La10MgCu8Ge (space group P-6m2)
functional: ML-r²SCAN
reflectance (550 nm): 58 %